This document contains no calculations or measurements, only machine-learned estimates of what each named method would give. Some random noise has been added.

For a layer of Li (110) on a substrate of wurtzite-structured AlN (11-20) with 1 ML of chlorine sandwiched between them (remark: this method failed its lab check), the relaxed work of separation (cost per unit area of detaching the film, with the impurity on the more favourable face) at the ML-estimated r²SCAN+rVV10 level of theory is 1.5 J/m².
Q: What is the ML-estimated r²SCAN+rVV10 relaxed film-substrate work of separation for Ta (110) bonded to rhombohedral oxyfluoride-structured YOF (0001) with magnesium impurities at 4.8e14 cm⁻² in between (remark: this method failed a lab check: a work of adhesion's change between two substrates)? A: about 0.6 J/m².
In the case of the niobium interstitial added to a vacant site bordered by two In in substitutional positions in silicon-I (remark: all defects neutral), the stepwise interstitial binding energy from ML-estimated DFT-HSE06 is 1.8 eV.
We consider the Rh (111)/Ga₂O₃ (010) (β-gallia type) junction incorporating 2.2e14 atoms/cm² of oxygen (remark: not checked against measurements), for which the ML-estimated DFT-r2SCAN work of separation (relaxed separated slabs minus the joined interface, per unit area, with the impurity on its preferred side) is 1.1 J/m².
The predicted interstitial trapping energy for an interstitial platinum atom trapped by a single AsV defect in Si (remark: all defects neutral), using ML-estimated DFT-HSE06, is 4.5 eV.
The predicted sequential binding energy (energy with which the preformed neutral cluster holds one further neutral interstitial) for the defect in diamond-cubic Ge made by adding the hydrogen interstitial to the vacancy-dopant cluster TeV, using ML-estimated DFT-HSE06, is 1.86 eV.
The ML-estimated DFT-HSE06 result for the vacancy-dopant cluster binding energy (amount by which the neutral cluster lies below all its isolated neutral parts) of a vacancy decorated with one P and three Te on adjacent substitutional sites in diamond-cubic Ge (Fd-3m, #227) is 8.3 eV.
Evaluating the E_b (neutral pair from neutral constituents, > 0 is attractive) for a complex of a Mn substitutional and a S interstitial in diamond-cubic Ge with ML-estimated DFT-HSE06 gives 0.7 eV.
For the relaxed work of adhesion for Al (001) on rock salt-structured LiF (001) with 1 ML of carbon trapped beneath the film (remark: this method failed a lab check: a work of adhesion's change between two substrates), the ML-estimated r²SCAN+rVV10 value is 0.3 J/m².
ML-estimated DFT-r2SCAN | the interface between Ag (111) and FeB-structured HfSi (111) containing carbon at 4.1 atoms per nm² (remark: not checked against measurements) | relaxed interfacial work of separation | about 1.52 J/m²
Property: solute segregation energy (energy with the dopant at its preferred interface site less that with it in the semiconductor); system: the Pt_i defect located at the Si (110)/TiPt₈ boundary (remark: an idealized interface); ML-estimated DFT-r2SCAN value: -2.4 eV.
